TcO3 (Pc) by ML-r²SCAN+rVV10 -> predicted least direct gap slope with log volume 0.6 eV
monoclinic WRe$_2$Al (Cc, #9) by ML-DFT-r2SCAN -> formation energy with spin-orbit coupling -0.2 eV/atom
trigonal MgSb$_2$O$_6$ (P$\bar{3}$1m, #162) by ML-DFT-r2SCAN -> mean sound speed 3.9 km/s
tetragonal Sr$_2$CaGaGe$_3$Pt$_9$ (P$\bar{4}$m2, #115) by ML-DFT-r2SCAN -> interband ε2 (0.5 eV) 57